Neural-network predictions for possibly hypothetical materials (not simulated directly):

ML-DFT-r2SCAN gives SbSi3 (I4/mmm, tetragonal) an electrical resistivity at 300 K of 18 μΩ·cm.